Estimated by a model fitted to DFT

{"formula": "AlN", "case": "nearest-neighbor Zn_Al–Naᵢ pair", "xc": "ML-estimated hybrid DFT (HSE06)", "Eb (positive means attraction) for Zn_Al⁰ + Naᵢ⁺¹ → (Zn_Al–Naᵢ)⁺¹ [eV]": 0.3}
{"formula": "C-type Y₂O₃", "case": "nearest-neighbor C_O–Zr_Y pair", "xc": "estimated hybrid DFT (HSE06)", "remark": "shallow levels aren't counted", "(+5/+3) defect level above the top of the valence band [eV]": 2.38}
{"formula": "MgO", "case": "nearest-neighbor Hf_Mg–Vac_O pair", "xc": "estimated hybrid DFT (HSE06)", "remark": "shallow levels aren't counted", "(+1/0) defect level above the top of the valence band [eV]": 5.51}
{"formula": "4H-SiC", "sg": "P63mc", "case": "Br on Si's site next to interstitial Li", "xc": "ML-estimated hybrid DFT (HSE06)", "remark": "shallow levels aren't counted", "(0/-1) defect level above the top of the valence band [eV]": 3.08}
{"formula": "ZnTe", "case": "interstitial H (Hᵢ) diffusion, charge state +1", "xc": "surrogate DFT (r2SCAN)", "migration barrier [eV]": 0.51}
{"formula": "2H-WS₂", "case": "nearest-neighbor Vac_W–Liᵢ pair", "xc": "surrogate hybrid DFT (HSE06)", "Eb (positive means attraction) for Vac_W⁻³ + Liᵢ⁺¹ → (Vac_W–Liᵢ)⁻² [eV]": 2.08}
{"formula": "α-Al₂O₃", "case": "nearest-neighbor C_Al–Sr_Al pair", "xc": "estimated hybrid DFT (HSE06)", "remark": "shallow levels aren't counted", "(-3/-4) defect level above the top of the valence band [eV]": 6.71}
{"formula": "GaN", "case": "nearest-neighbor Fe_Ga–K_Ga pair", "xc": "surrogate hybrid DFT (HSE06)", "remark": "shallow levels aren't counted", "(0/-1) defect level below the bottom of the conduction band [eV]": 2.13}
{"formula": "monoclinic HfO₂", "sg": "P2₁/c", "case": "diffusion of Hf-site Fe via Hf vacancies, charge state 0", "xc": "estimated hybrid DFT (HSE06)", "migration barrier [eV]": 3.15}
{"formula": "zircon-type ZrSiO₄", "case": "nearest-neighbor Hf_Zr–Ta_Zr pair", "xc": "ML-hybrid DFT (HSE06)", "remark": "shallow levels aren't counted", "(+1/0) defect level above the top of the valence band [eV]": 5.04}
{"formula": "β-Ga₂O₃", "sg": "C2/m", "case": "nearest-neighbor Mo_Ga–Mo_Ga pair", "xc": "ML-hybrid DFT (HSE06)", "Eb (positive means attraction) for Mo_Ga⁺² + Mo_Ga⁺² → (Mo_Ga–Mo_Ga)⁺⁴ [eV]": -1.2}
{"formula": "zinc-blende InP", "sg": "F-43m", "case": "F on P's site next to interstitial Cu", "xc": "estimated hybrid DFT (HSE06)", "remark": "shallow levels aren't counted", "(+3/+1) defect level above the top of the valence band [eV]": 0.46}